The numbers that follow are not calculations or measurements: all are machine-learned estimates of what the specified method would give. Some random noise has been added.

With exchange and correlation described by estimated DFT-r2SCAN, the segregation energy (final minus initial energy as the dopant leaves the semiconductor interior for the best interface site) for the Ag interstitial where LaSi₂ (ThSi2 type) meets Ge (100) (remark: an idealized interface) is -2.4 eV.
The estimated DFT-r2SCAN result for the segregation energy (dopant energy at the best interface site minus that inside the semiconductor) of the Sb_Ge substitutional defect located at the Ge (111)/TaSi₂ boundary (remark: an idealized interface) is -1.2 eV.
The value we adopt for the estimated DFT-r2SCAN minimum segregation energy (interface minus semiconductor interior, at the most favourable site) of the C-on-Si substitution sitting between the LaGe film and the SiGe (100) surface (remark: an idealized interface) is about -0.3 eV.
Result for an interface between Yb₃Si₅ (AlB2 type with ordered vacancies) and Ge (100) containing the Sn-on-Ge substitution (remark: an idealized interface), estimated DFT-r2SCAN level, dopant segregation energy (positive if the dopant prefers the semiconductor interior to every interface site): -0.3 eV.
This section concerns B occupying one Ge site where alpha-FeSi₂ (tetragonal) meets Ge (100) (remark: an idealized interface), whose minimum segregation energy (interface minus semiconductor interior, at the most favourable site) in estimated DFT-r2SCAN is -1.21 eV.
The interface segregation energy that estimated DFT-r2SCAN assigns to GdSi₂ (ThSi2 type) on Si (100) with substitutional Sn on the Si site at the interface (remark: an idealized interface) is -0.69 eV.
Here the best-site segregation energy for an interstitial Ag atom at the Ge (100) face beneath a layer of TiO₂ (remark: an idealized interface; a learned potential made the glass) is given by estimated DFT-r2SCAN as -1.98 eV.
The minimum segregation energy (interface minus semiconductor interior, at the most favourable site) obtained with estimated DFT-r2SCAN for a single Zr interstitial at the plane of contact between IrO₂ (rutile type) and Si (110) (remark: an idealized interface) is -3.67 eV.
Estimated DFT-r2SCAN puts the segregation energy (minimum dopant energy over interface sites minus its energy within the semiconductor) for interstitial O sitting between the Ni₂In (relaxed from COD 7063465) film and the Ge (110) surface (remark: an idealized interface) at -2.0 eV.
For In substituting for Si at the interface between ZrC (rock salt) and Si (110) (remark: an idealized interface), the estimated DFT-r2SCAN segregation energy per atom (most stable interface position minus a position inside the semiconductor) is -1.15 eV.
Here the segregation energy (energy change on moving the dopant from inside the semiconductor to its most stable interface site) for interstitial Fe at the junction of Cr and Si (100) (remark: an idealized interface) is given by estimated DFT-r2SCAN as about -2.5 eV.
With exchange and correlation described by estimated DFT-r2SCAN, the segregation energy for a single B interstitial placed at the Ru-on-Si (110) interface (remark: an idealized interface) is -3.0 eV.
Question: For an interface between Eu and SiGe (100) containing substitutional Ga on the Si site (remark: an idealized interface), what is the interfacial segregation energy in estimated DFT-r2SCAN? Answer: -1.52 eV.
For an interstitial Zr atom at the buried interface of Sr-covered Si (110) (remark: an idealized interface), estimated DFT-r2SCAN gives the segregation energy per dopant atom as -2.7 eV.
